Estimated by a model fitted to DFT

| formula | functional | remark | result |
|---|---|---|---|
| body-centered tetragonal In(101)/trigonal MgCl₂(0001) | surrogate r2SCAN+rVV10 | this method failed a lab check: work of separation | work of separation (WoS) 0.21 J/m^2 |
| tetragonal InGaP₂(112) [zincblende (110)]/rhombohedral KYS₂(10-14) | surrogate r2SCAN+rVV10 | - | work of separation (WoS) 0.6 J/m^2 |
| orthorhombic TiSi(110)/tetragonal TiGa₃(112) | surrogate r2SCAN+rVV10 | - | work of separation (WoS) 2.53 J/m^2 |
| R-3m Sr2NI(11-20) on Pnma SnS(100) | surrogate r2SCAN+rVV10 | - | work of separation (WoS) 0.63 J/m^2 |
| tetragonal SrGa₄(112)/tetragonal TiAl(110) | surrogate r2SCAN+rVV10 | - | work of separation (WoS) 2.16 J/m^2 |
| Hf(0001) deposited on delafossite-type PdCoO₂(01−12) | surrogate r2SCAN+rVV10 | this method has passed no lab check, and failed one on pairs that react | interfacial cleavage energy 4.26 J/m^2 |
| bcc Nb(110)/monoclinic Pt₆Si₅(001) | surrogate r2SCAN+rVV10 | - | work of separation (WoS) 4.3 J/m^2 |
| cubic LuPd(100)/A15 Nb₃Au(100) | surrogate r2SCAN+rVV10 | - | work of separation (WoS) 3.47 J/m^2 |
| P4/mmm CoPt(100) on Fm-3m RbI(110) | surrogate r2SCAN+rVV10 | this method failed a lab check: work of separation | work of separation (WoS) 0.68 J/m^2 |
| α-Ga(001)/tetragonal MoSi₂(110) | surrogate r2SCAN+rVV10 | - | work of separation (WoS) 2.26 J/m^2 |
| F-43m HfPdSn(110) on P3121 BeF2(01-11) | surrogate r2SCAN+rVV10 | - | work of separation (WoS) 1.28 J/m^2 |
| orthorhombic RuB₂(001)/fcc Ni(111) | surrogate r2SCAN+rVV10 | - | work of separation (WoS) 3.38 J/m^2 |
| Li(110) deposited on berlinite-type AlPO₄(10−12) | surrogate r2SCAN+rVV10 | this method failed a lab check: a work of adhesion's change between two substrates | interfacial cleavage energy 1.78 J/m^2 |
| body-centered tetragonal In(110)/MAX-phase Ti₂AlN(0001) | surrogate r2SCAN+rVV10 | - | work of separation (WoS) 2.98 J/m^2 |
| β-Lu₂Si₂O₇(010)/tetragonal AgInS₂(110) | surrogate r2SCAN+rVV10 | - | work of separation (WoS) 0.95 J/m^2 |
| P21/m TaSe3(001) on Pm-3m ScF3(110) | surrogate r2SCAN+rVV10 | this method failed a lab check: work of separation | work of separation (WoS) 0.25 J/m^2 |
| orthorhombic Ni₂Ge(101)/monoclinic ScTaO₄(010) | surrogate r2SCAN+rVV10 | this method failed a lab check: work of separation | work of separation (WoS) 1.08 J/m^2 |
| P4/mcc TaTe4(100) on Im-3m Ta(100) | surrogate r2SCAN+rVV10 | - | work of separation (WoS) 2.92 J/m^2 |
| rhombohedral NdAlO₃(11-20)/cubic Cu₃VS₄(100) | surrogate r2SCAN+rVV10 | - | work of separation (WoS) 0.72 J/m^2 |
| cubic AuZn(110)/monoclinic NbSb₂(20-1) | surrogate r2SCAN+rVV10 | - | work of separation (WoS) 1.37 J/m^2 |
| D03 LaMg₃(100)/monoclinic TaTe₂(20-1) | surrogate r2SCAN+rVV10 | - | work of separation (WoS) 1.48 J/m^2 |
| orthorhombic Co₂Si(100)/cubic TiW(100) [bcc (100)] | surrogate r2SCAN+rVV10 | - | work of separation (WoS) 5.96 J/m^2 |
| cubic LaPd₃(110)/orthorhombic Pd₃S(001) | surrogate r2SCAN+rVV10 | - | work of separation (WoS) 3.15 J/m^2 |
| orthorhombic Ag₂O₃(010)/cubic C(110) | surrogate r2SCAN+rVV10 | - | work of separation (WoS) 4.12 J/m^2 |
| hexagonal LaGa₂(0001)/tetragonal Cs₂HgO₂(001) | surrogate r2SCAN+rVV10 | this method failed a lab check: work of separation | work of separation (WoS) 0.44 J/m^2 |
| trigonal SiTe₂(0001)/trigonal GaAsO₄(0001) | surrogate r2SCAN+rVV10 | this method failed a lab check: work of separation | work of separation (WoS) 0.4 J/m^2 |
| Cmcm BaPd(111) on I41/amd WB(001) | surrogate r2SCAN+rVV10 | - | work of separation (WoS) 2.05 J/m^2 |
| C2/m MgV2O6(001) on Fm-3m AgCl(110) | surrogate r2SCAN+rVV10 | - | work of separation (WoS) 0.44 J/m^2 |
| trigonal La₂O₃(0001)/tetragonal PbClF(001) | surrogate r2SCAN+rVV10 | - | work of separation (WoS) 0.43 J/m^2 |
| A15 Nb₃Te(111)/cubic AcH₂(111) | surrogate r2SCAN+rVV10 | - | work of separation (WoS) 2.3 J/m^2 |
| CuAu(101) deposited on ZrO₂(210) (polar orthorhombic hafnia type) | surrogate r2SCAN+rVV10 | this method failed a lab check: a work of adhesion's change between two substrates | interfacial cleavage energy 0.84 J/m^2 |
| tetragonal Ni₂B(101)/orthorhombic Ca₂SiO₄(100) | surrogate r2SCAN+rVV10 | this method failed a lab check: work of separation | work of separation (WoS) 1.37 J/m^2 |